crystal, symmetry, system, theory, result
PbTi2SnO6, P4/mmm, -, ML-HSE06 hybrid DFT, predicted E_gap 1.95 eV
Pb2ErSbO6, R-3, -, ML-r2SCAN meta-GGA, electronic dielectric constant 5.28
PbF4(001) [I4/mmm] with a CaCN2(01-12) [R-3m] overlayer, -, -, ML-r²SCAN+rVV10 with HSE06 band edges, hole barrier from the film into the substrate 3.48 eV
CdRaSiTe4, Ama2, -, ML-r²SCAN+rVV10, predicted E_gap 1.37 eV
Li2O6WZr, R3, "neutral oxygen-site vacancy (VO), O-rich", ML-r2SCAN meta-GGA, energy of formation 6.02 eV
Ba3RaSe12Sr2Ti3, P2_1/m, -, ML-r2SCAN meta-GGA, average electron effective mass 3.1 mₑ
V2Zn2BiPbO9, P1, temperature: 300, ML-r2SCAN meta-GGA, "isotopically pure average lattice thermal conductivity at 300 K (r2SCAN, BTE) 1.40 W m-1 K-1"
Al3Ga2Lu3O12, Ia-3d, -, ML-r2SCAN meta-GGA, average electron effective mass 0.39 mₑ
"Fm-3m NaCl(110) on Fd-3m CoAl2O4(110), fit 2", -, -, ML-r²SCAN+rVV10 with HSE06 band edges, hole barrier from the film into the substrate -2.09 eV
PdMo7, Im-3m, "Pd and Mo on each other's sites, charge: 0", ML-r2SCAN meta-GGA, swap energy ΔE_swap for two nearby atoms 0.58 eV
Rh(111)–BeAl2O4(100) interface, -, -, ML-r²SCAN+rVV10 with HSE06 band edges, electron barrier height 5.60 eV
B6Ca, Pm-3m, -, ML-r2SCAN meta-GGA, compression modulus 156 GPa